According to ML-r2SCAN, Ba₈InSn₂ (C2/m, no. 12) has a predicted VBM–CBM gap of 0.00 eV.